Neural-network predictions for real and hypothetical materials

At the ML-GW (G0W0@HSE06) level, KLiBiF6 (space group Pmmm) shows a predicted band gap of 4.03 eV.

At the ML-r²SCAN+rVV10 level, AlHg3 (space group P21/m) shows a compression modulus of 44.6 GPa.

According to ML-r²SCAN+rVV10, cubic perovskite-structured SrMoO3(110) with an In(101) overlayer (remark: this method failed a lab check) has an interfacial work of separation of 0.96 J/m².

According to ML-r²SCAN+U+rVV10, the (001) facet of NaCu2O2 (space group C2/m) has an ionization potential of 2.91 eV.

According to ML-r²SCAN+U, Li2MnB5O10 (space group P21/c) has an electron effective mass m* of 20.0 mₑ.

At the ML model of a dielectric-dependent hybrid + spin-orbit coupling level, LaScO3/SrHfO3 on SrTiO3(001) (remark: this method failed a lab check) shows a barrier height for holes going from LaScO3 to SrHfO3 of 0.56 eV.

According to ML-r²SCAN, DyNiGa (space group P-62m) has a heat of formation of -0.66 eV/atom.

At the ML-r²SCAN+rVV10 level, Te13Cr3 (space group P1) shows a shear elastic modulus of 13.3 GPa.

According to ML-r²SCAN+rVV10, RbBiW2O8 (space group P2/c) has a compression modulus of 69 GPa.

At the ML-r²SCAN+rVV10 level, Y-terminated aluminium diboride-structured YB2(0001) with an Ir(111) overlayer (remark: this method failed a lab check) shows an interfacial work of separation of 4.70 J/m².

At the ML-r²SCAN level, MgDy2O4 (space group Pnma) (at 300 K) shows an isotopically pure κph of 2.73 W/m·K.

According to ML-r²SCAN, BaMg2O3 (space group Immm) (temperature: 300 K) has an isotopically pure κph of 9.5 W/m·K.

At the ML-r²SCAN level, Fe0.76Ba0.14Sb0.1 metallic glass (remark: a learned potential made the glass) shows a formation energy of 0.09 eV/atom.

According to ML-r²SCAN, NiGeTeO6 (space group P-31c) has a hole effective mass mh* of 5.8 mₑ.

According to ML-r²SCAN+rVV10, ThNi2(10-11) on a Th(100) substrate (remark: this method failed a lab check) has an interfacial work of separation of 2.70 J/m².

According to ML-HSE, a-Si0.8Ti0.2Ox (remark: a learned potential made the glass) has a predicted bandgap energy with band tails included of 5.13 eV.

According to an ML model of a dielectric-dependent hybrid + spin-orbit coupling, a PbHfxGe1−xO3 (x = 0.75)/CaSnO3 heterostructure, (001) orientation, at the in-plane lattice constant of KNbO3 (remark: this method failed a lab check) has a barrier height for holes going from PbHf0.75Ge0.25O3 to CaSnO3 of 1.47 eV.

According to ML-r²SCAN, Zn3Sb2P4 (space group P21/c) has a static k value of 18.4.

At the ML-r²SCAN+rVV10 level, amorphous silicon hafnium oxynitride (Si0.92Hf0.08O0.898N0.735) (remark: a learned potential made the glass) shows a density (d) of 3.25 g/cc.

At the ML-r²SCAN level, Cu3Ni on amorphous ZrO2 (remark: a learned potential made the glass; this method failed a lab check) shows an effective metal work function of 4.16 eV.

According to ML-r²SCAN, Ti2V2Te5 (space group C2/m) has a compression modulus of 50.9 GPa.

According to ML-r²SCAN+rVV10 with HSE06 band edges, a H interstitial defect (H_i) in Fe2Sn2Se2O11 (space group Pba2) (remark: further charges may be stable) has an E(0/−1) - E_VBM of 2.95 eV.

At the ML-r²SCAN with HSE06's shift level, a-Se0.78Ge0.12Te0.1 (remark: a learned potential made the glass; this method failed a lab check) shows a predicted Tauc gap of 1.36 eV.

At the ML-r²SCAN+rVV10 level, a-S0.44Te0.37Ag0.19 (remark: a learned potential made the glass) shows a Young's modulus of elasticity of 26.6 GPa.